Output of a DFT surrogate (not simulated directly):

crystal, functional, work per unit area to rigidly separate the interface [J/m2]
1L MoSe2 on a Ni(110) electrode, ML-r²SCAN+rVV10, 1.42
monolayer WSSe (Se side down) on ZrSiS, ML-r²SCAN+rVV10, 0.30
1L WSSe (S side down) on a graphite electrode, ML-r²SCAN+rVV10, 0.33
1L MoSSe (S side down) on a Ti2CCl2 electrode, ML-r²SCAN+rVV10, 0.30
1L GaSe on a TiS2 electrode, ML-r²SCAN+rVV10, 0.25
1L WSe2 on a HfSiS electrode, ML-r²SCAN+rVV10, 0.30
1L GeSe on a TiTe2 electrode, ML-r²SCAN+rVV10, 0.33
1L PtSe2 on a TiN(110) electrode, ML-r²SCAN+rVV10, 1.72
monolayer Bi2Te3 on NbN(100), ML-r²SCAN+rVV10, 1.02
1L MoTe2 on a Ga(010) electrode, ML-r²SCAN+rVV10, 0.64
1L BiOBr on a TaC(100) electrode, ML-r²SCAN+rVV10, 0.47
monolayer WSi2N4 on RhTe2, ML-r²SCAN+rVV10, 0.29
1L Bi2Se3 on a Ru(11-20) electrode, ML-r²SCAN+rVV10, 5.01
1L HfSe2 on a Co(10-10) electrode, ML-r²SCAN+rVV10, 1.08
monolayer TiS3 on graphite, ML-r²SCAN+rVV10, 0.33
1L PtS2 on a PdBi2 electrode, ML-r²SCAN+rVV10, 0.44